Estimates, from a fitted model

Columns: ML-estimated elastic constant c11 [gigapascals]; ML-estimated hardness [GPa]; ML-estimated energy of formation [eV/atom]
Ag<sub>0.54</sub>Cu<sub>1.26</sub>Se | 92, 0.63, -0.17
AuBiHf (F-43m, #216) | 157, 3.22, -0.38
AlSe | 102, 1.82, -0.98
VZn<sub>3</sub>F<sub>11</sub> | 87, 3.08, -2.71
Eu<sub>0.06</sub>Zr<sub>0.94</sub>Al<sub>2</sub> | 231, 7.2, -0.56
K<sub>9</sub>ICl<sub>4</sub>O<sub>5</sub> | 34.2, 0.66, -1.77
Be<sub>0.142</sub>Cu<sub>2.9492</sub>Al<sub>0.2272</sub>Si<sub>0.6816</sub> | 203, 7.9, -0.12
CdF<sub>3</sub>H | 95, 1.35, -2.15
TiCdP<sub>2</sub> | 105, 5.6, -0.58
K<sub>0.9</sub>Ag<sub>0.1</sub>Br | 32.3, 0.153, -1.88
Cu<sub>2</sub>LuSn<sub>2</sub> | 132, 3.05, -0.37
K2SBr6 | 22.7, 0.84, -0.91
TiC<sub>0.8372</sub>Si<sub>0.0728</sub> | 456, 16.4, -0.96
I213 Er2Si3O9 | 203, 9.0, -3.49
Cs<sub>0.99</sub>N<sub>0.01</sub>CdF<sub>3</sub> (Pm-3m, #221) | 105, 1.64, -2.70
Ni1.8Ge0.2 | 304, 3.41, -0.14
ordered Mg<sub>0.5</sub>Zn<sub>0.5</sub> | 88, 2.44, -0.12
Ca<sub>0.1</sub>Ni<sub>0.9</sub>O | 309, 7.7, -1.45
Al<sub>6</sub>Ga<sub>5</sub>Sb<sub>8</sub>As<sub>3</sub> | 102, 4.54, -0.32
MgIrPt | 299, 6.2, -0.46
Sb<sub>6.14</sub>Te<sub>0.86</sub>Mo<sub>3</sub> | 184, 4.71, -0.15
Al<sub>3</sub>Ga<sub>2</sub>PO<sub>10</sub> | 229, 11.6, -2.93
Te<sub>0.9</sub>Se<sub>0.1</sub> | 34.4, 0.83, -0.03
Se2OF8 | 15.7, 1.29, -1.59
Mg<sub>0.98</sub>Cd<sub>0.02</sub>O<sub>2</sub>H<sub>2</sub> (P-3m1, #164) | 158, 3.80, -1.90
Al<sub>0.96</sub>Ge<sub>0.04</sub> | 115, 1.98, -0.06
Sb<sub>4.7</sub>Te<sub>2.3</sub>Mo<sub>3</sub> | 174, 4.35, -0.19
Re<sub>0.67</sub>Ir<sub>0.33</sub> | 648, 7.8, -0.23
CsCrCl<sub>4</sub> | 28.6, 1.40, -1.76
Mg0.47Cu0.53 | 96, 2.35, -0.10
K3Rb11Cd2Br18 | 28.9, 0.255, -1.88
S0.15Te0.85 | 31.2, 0.88, -0.01